Estimates, from a fitted model

Columns: ML-estimated highest Γ-point phonon frequency [cm-1]; ML-estimated volume per atom [Å³]
ZnSe0.3S0.7 (F-43m, cubic): 304, 20.6
Ba3MgNb2S9: 448, 23.9
Ca3Ag4Mo2WO12: 824, 13.61
Cs3BiSe3: 185, 41.4
Si0.88Ge0.12: 514, 20.3
FeCuTeO (P4/nmm, tetragonal): 525, 17.59
Sb0.85Bi0.15Br5: 263, 36.2
Er2Pb2O7: 679, 13.42
NdB2SbO6: 1250, 12.24
Li2Mn3InO8: 654, 10.11
KAs(SiO3)3: 1160, 13.80
Cs2NaGa(CN)6: 2067, 21.9
TlVSi3O9 (P-6c2, hexagonal): 1180, 14.01
Sr4Al3O10: 736, 12.66
C6N2Cl2O5: 2245, 14.12
ZnNi2S4 (I41/amd): 381, 16.22